Approximate values from a learned model for known or invented materials (not first-principles results).

## Hf2Mg8Zn3Ga2Rh4 [P-6m2]
ML-r²SCAN results
longitudinal sound speed: 4.76 km/s

## Pd2TiIn [P63/mmc]
ML-r²SCAN results
interband ε2 (1.25 eV): 22.4

## Sr2Gd(BO3)2F [P21/m]
ML-r²SCAN results
magnon bandwidth: 0.244 meV

## Sr3TiW2O9 [C2]
ML-r2SCAN+U and PBEsol+U results
size of hydrostatic d: 1.21 pC/N

## MnZrSnO6 [P42nm]
ML-r2SCAN+U and HSE06 results
largest harvesting figure: 0.30 GPa

## Ag4MnGe2S7 [Cc]
ML-r2SCAN shifted to the HSE06 gap results
efficiency of an ideal solar cell 0.5 μm thick by direct absorption: 17.3 %

## InAlTeSe [R3m]
ML-r2SCAN+rVV10 results
volume: 30.9 Å³ per atom

## Ca3HfZr2N6 [C2/m], interstitial H
ML-r2SCAN with HSE06 band edges results
remark: further charges may be stable
transition level below conduction band (+1/0): 0.00 eV

## HfMnSi5 [P4/mmm]
ML-r²SCAN results
resistivity times mean free path: 22.0 ×10⁻¹⁶ Ω m²

## Hf4MgIrPdAu [Amm2]
ML-r²SCAN results
reflectance (650 nm): 55.8 %

## Sr2Pt2Cu [C2/c]
ML-r²SCAN results
interband ε2 (5 eV): 5.47

## AgRu2V3O12 [P-1]
ML-r2SCAN+U results
Young's modulus: 93 GPa